At the ML-r2SCAN+rVV10 level, melt-quenched amorphous silicon boron lanthanum oxide (B/(Si+B+La) = 0.07, La/(Si+B+La) = 0.05) (remark: a learned potential made the glass) shows a mass per unit volume of 2.41 g/cc. At the ML-HSE06 level, Tl2Pb2S3 [R-3m, #166] shows an ε_inf of 12.0. According to ML-r2SCAN+rVV10 with HSE06 band edges, monolayer SnSe contacted by Re(10-10) (remark: this method failed a lab check) has a φ_Bn of 0.55 eV. At the ML-r2SCAN+rVV10 level, cubic YSe(100) grown on rhombohedral BiFeO3(11-20) (remark: this method failed a lab check) shows an interface separation energy of 2.57 J m⁻². At the ML-r2SCAN+rVV10 level, a film of Os(0001) on SrMoO3(110) (cubic perovskite structure) (remark: this method failed a lab check) shows a work of interfacial separation per unit area of 2.37 J m⁻². According to ML-r2SCAN+rVV10, melt-quenched amorphous silicon germanium oxide (Ge/(Si+Ge) = 0.49) (remark: a learned potential made the glass) has a Young's modulus of 55 GPa. At the ML-r2SCAN on a learned potential's paths level, oxygen vacancy diffusion in Na3GaB4O9 [P2_1, #4] (ion charge: -2, path: the easiest) shows an E_mig of 0.82 eV. At the ML-r2SCAN level, Ag2HgGeS4 [Pm, #6] shows a B_0 of 47.8 GPa. According to ML-r2SCAN+rVV10, melt-quenched amorphous Si-Al-O-N (cation ratio Si:Al = 67:33, N/(N+O) = 0.15) (remark: a learned potential made the glass) has a mass per unit volume of 2.59 g/cc. According to ML-r2SCAN, Gd3Mg8V4GaO24 [P2_1/c, #14] (remark: without LO-TO splitting) has a highest optical phonon frequency at Γ of 886 cm⁻¹. According to ML-r2SCAN+rVV10, amorphous Nb85S15 oxide (remark: a learned potential made the glass) has a Young's modulus of 59 GPa. At the ML-RPBE level, the Ag2H3Ge6O4SCl(1 0 0) surface [P2_1/c, #14] shows a RPBE-calculated oxygen adsorption energy ΔE_O* of 1.75 eV. According to ML-r2SCAN, the SrNi6Ge4(0001) surface [P-6m2, #187] has a surface energy of 1.34 J m⁻². At the ML-r2SCAN+rVV10 with HSE06 band edges level, the HfO2(010) [Pbca]/monoclinic Te2O5(100) interface shows a ΔE_v (HfO2 relative to Te2O5) of -0.49 eV. According to ML-r2SCAN+rVV10 with HSE06 band edges, monolayer TiS3 contacted by Al(110) (remark: this method failed a lab check) has a φ_Bn of 0.12 eV. According to ML-r2SCAN+rVV10, monoclinic TaSb2(20-1) grown on cubic Th3P4(100) (remark: this method failed a lab check) has an interface separation energy of 1.23 J m⁻². At the ML-r2SCAN with HSE06's shift level, melt-quenched amorphous Si–Te–Se (25 at.% Si, 69 at.% Te and 6 at.% Se) (remark: a learned potential made the glass; this method failed a lab check) shows a predicted Tauc gap of 0.98 eV. According to ML-r2SCAN with HSE06 band edges, a substitutional niobium impurity at the hafnium site in Na2HfSi2O7 [P-1, #2] (remark: further charges may be stable) has a (+1/0) level relative to the valence band maximum of 3.96 eV. At the ML-r2SCAN level, melt-quenched amorphous HfScOx (Hf:Sc = 70:30) (remark: a learned potential made the glass) shows a static relative permittivity of 19.7. At the ML-r2SCAN with HSE06 band edges level, a substitutional chlorine impurity at the oxygen site in Ba2InSbO6 [Fm-3m, #225] (remark: further charges may be stable) shows a (+1/0) level relative to the valence band maximum of 2.60 eV. According to ML-r2SCAN, Ba24Zn6Ni3Ag2Pd [P-3m1, #164] (remark: without LO-TO splitting) has a highest optical phonon frequency at Γ of 150 cm⁻¹. According to ML-HSE06 with spin–orbit coupling, GaP/In0.5625Al0.4375As on GaSb(001) (remark: this method failed a lab check) has a ΔE_c (In0.5625Al0.4375As relative to GaP) of 0.23 eV. According to ML-r2SCAN, Zr2AlSb3 [R-3, #148] has a predicted band gap E_g of 0.00 eV. At the ML-r2SCAN with HSE06's shift level, melt-quenched amorphous As–Sb–P–S (44 at.% As, 13 at.% Sb, 11 at.% P and 32 at.% S) (remark: a learned potential made the glass; this method failed a lab check) shows a predicted Tauc gap of 1.05 eV. At the ML-r2SCAN level, CaEuGa4 [P-43m, #215] shows a formation energy per atom of -0.58 eV per atom. According to ML-r2SCAN+rVV10, quasi-harmonic to first order, La5Se7 [P-1, #2] has a mean linear thermal expansion coefficient at 300 K from r2SCAN of 10.8 ×10⁻⁶ K⁻¹. At the ML-r2SCAN level, Ba5Sr [Cmmm] shows a formation energy per atom of 0.02 eV per atom. At the ML-r2SCAN level, the LiYbAs(1 0 0) surface [Pnma, #62] shows a workfunction of 2.43 eV. According to ML-HSE06 with spin–orbit coupling, an In0.4375Al0.5625P0.1875Sb0.8125/In0.875Al0.125As0.75P0.25 heterostructure, coherently strained to (001)-oriented InP (remark: this method failed a lab check) has a ΔE_v (In0.4375Al0.5625P0.1875Sb0.8125 relative to In0.875Al0.125As0.75P0.25) of 0.69 eV. According to ML-HSE06 with spin–orbit coupling, a Zn0.3125Cd0.125Mg0.5625S0.4375Se0.5625/GaP0.4375As0.5625 heterostructure, coherently strained to (001)-oriented InP (remark: this method failed a lab check) has a ΔE_v (Zn0.3125Cd0.125Mg0.5625S0.4375Se0.5625 relative to GaAs0.5625P0.4375) of -1.53 eV. At the ML-r2SCAN level, largely disordered Ta3Ga on top of amorphous ZrO2, interfacial oxygen 7 nm⁻² (remark: a learned potential made the glass) shows an unrelaxed work of adhesion of 2.92 J m⁻². At the ML-PBE0 level, BaSrWO5 [Pnma, #62] (remark: without LO-TO splitting) shows a highest optical phonon frequency at Γ of 905 cm⁻¹.